# Surrogate-model predictions for known or invented materials (not first-principles results)

At the ML-r2SCAN and HSE06 level, KCrTeO6 in Cc shows a strongest infrared line of 526 cm-1.
According to ML-r2SCAN, Sc3Ga3C2O5 in R-3 has a strongest infrared line of 495 cm-1.
According to ML-r2SCAN+rVV10 and r2SCAN, WOF4 in I4 has a strongest infrared line of 789 cm-1.
According to ML-r2SCAN+rVV10 and r2SCAN, Sr(AsO3)2 in P21 has a strongest infrared line of 649 cm-1.
At the ML-r2SCAN+rVV10 and r2SCAN level, Ge2SeO7 in Pmn21 shows a strongest infrared line of 771 cm-1.
According to ML-r2SCAN, Er6CoS3I2O12 in P-1 has a strongest infrared line of 569 cm-1.
According to ML-r2SCAN, SrB2O4 in P63/mcm has a strongest infrared line of 1324 cm-1.
At the ML-r2SCAN level, Cs3BeF5 in I4/mcm shows a strongest infrared line of 794 cm-1.
At the ML-r2SCAN+U and HSE06 level, NbCrTeO6 in C2/c shows a strongest infrared line of 470 cm-1.
According to ML-r2SCAN+rVV10 and r2SCAN, MgCdTe2 in I-42d has a strongest infrared line of 247 cm-1.
At the ML-r2SCAN level, MnAsO3 in R-3 shows a strongest infrared line of 498 cm-1.
According to ML-r2SCAN+rVV10 and r2SCAN, Fe4Ni3Hg3Te6Se6 in P-1 has a strongest infrared line of 236 cm-1.
According to ML-r2SCAN, Zr8OsW15O64 in R3 has a strongest infrared line of 777 cm-1.
According to ML-r2SCAN+rVV10 and HSE06, CsEuAsS3 in P21/c has a strongest infrared line of 320 cm-1.
According to ML-r2SCAN+U and HSE06, Ca2CrZrO7 in Cm has a strongest infrared line of 739 cm-1.
At the ML-r2SCAN and HSE06 level, K3Gd(AsO4)2 in P21/m shows a strongest infrared line of 809 cm-1.
At the ML-r2SCAN level, HgAl4P4Se in R3m shows a strongest infrared line of 417 cm-1.
According to ML-r2SCAN, Na2CaGa2O6 in C2/m has a strongest infrared line of 431 cm-1.
According to ML-r2SCAN+U and HSE06, Y3FeO6 in R-3 has a strongest infrared line of 327 cm-1.
At the ML-r2SCAN level, MgCdSi2As4 in I-4 shows a strongest infrared line of 389 cm-1.
According to ML-r2SCAN+rVV10 and r2SCAN, CsSmS2 in R-3m has a strongest infrared line of 172 cm-1.
At the ML-r2SCAN+U and HSE06 level, Nb2SiO4 in Pnma shows a strongest infrared line of 788 cm-1.
At the ML-r2SCAN+rVV10 and r2SCAN level, SnCa5S6 in C2/m shows a strongest infrared line of 208 cm-1.
According to ML-r2SCAN+rVV10 and r2SCAN, ZnGa2Te4 in I-42m has a strongest infrared line of 193 cm-1.
At the ML-r2SCAN level, Li2HfTeO6 in R3 shows a strongest infrared line of 516 cm-1.
According to ML-r2SCAN and HSE06, AgSnF6 in R-3 has a strongest infrared line of 497 cm-1.
According to ML-r2SCAN, MgBeSi2As4 in Pm has a strongest infrared line of 419 cm-1.
According to ML-r2SCAN+rVV10 and r2SCAN, PbLaCuTe3 in Cmcm has a strongest infrared line of 93 cm-1.
According to ML-r2SCAN and HSE06, SrWF6 in P-1 has a strongest infrared line of 510 cm-1.
According to ML-r2SCAN, AlNbO4 in C2/m has a strongest infrared line of 564 cm-1.
According to ML-r2SCAN+rVV10 and r2SCAN, MgAu2F12 in P-6 has a strongest infrared line of 591 cm-1.